Surrogate-model predictions

{"compound": "monoclinic ZrO2", "system": "Mn on Zr's site next to interstitial Co", "method": "estimated HSE06", "defect-pair binding energy for Mn_Zr(-1) + Co_i(+2) → Mn_Zr–Co_i(+1) [eV]": 1.1}
{"compound": "cubic CaF2", "system": "W substituting for Ca paired with B substituting for Ca at nearest-neighbour distance", "method": "ML-HSE06", "reaction energy gain for B_Ca(0) + W_Ca(0) → B_Ca–W_Ca(0) [eV]": 1.7}
{"compound": "rutile GeO2", "space_group": "P4_2/mnm, no. 136", "system": "defect pair of a Si substitutional on Ge and interstitial vanadium", "method": "ML-estimated DFT-HSE06", "pair binding energy (neutral defects, positive means attraction) [eV]": 0.22}
{"compound": "2H-WS2", "space_group": "P63/mmc", "system": "hafnium on the tungsten site next to a Hf_W substitution", "method": "ML-estimated HSE06", "binding energy (positive if they attract) (between neutral defects) [eV]": 0.18}
{"compound": "zinc-blende GaAs", "system": "V_As defect immediately neighbouring the Nb_Ga substitutional defect", "method": "ML-estimated HSE06", "pair binding energy (Nb_Ga(+1) + v_As(-1) → Nb_Ga–v_As(0)) [eV]": 1.18}
{"compound": "alpha-Al2O3", "system": "Li at an Al site paired with a Se_O substitution", "method": "ML-predicted HSE06", "complex binding energy, Li_Al(-2) + Se_O(0) → Li_Al–Se_O(-2) [eV]": 0.39}
{"compound": "wurtzite ZnO", "space_group": "P63mc", "system": "Zn at an interstitial site immediately neighbouring As at a site normally held by O", "method": "estimated HSE06", "fixed-charge binding energy (q = +1) [eV]": 1.73}
{"compound": "Hf0.5Zr0.5O2 in hafnia's polar orthorhombic form, with Hf and Zr in alternate (001) planes", "system": "complex of the Fe_Hf substitutional defect and an empty Zr lattice site at nearest-neighbour separation", "method": "estimated HSE06", "binding energy (positive if they attract) (Fe_Hf(-1) + v_Zr(0) → Fe_Hf–v_Zr(-1)) [eV]": 0.44}